Properties predicted by machine learning for possibly hypothetical materials (not simulated directly).

Compound & Method & Remark & Hole barrier [eV] \\
\hline
VRh on GaSb(001) & ML-r2SCAN with HSE06 band edges & this method failed a lab check & 0.08 \\
IrSn on AlGaN2(10-10) & ML-r2SCAN with HSE06 band edges & this method failed a lab check & 2.01 \\
N-terminated diamond(111) with a HfGe overlayer & ML-r2SCAN with HSE06 band edges & this method failed a lab check & 3.87 \\
Ge(110) with an YC$_2$ overlayer & ML-r2SCAN with HSE06 band edges & this method failed a lab check & 0.12 \\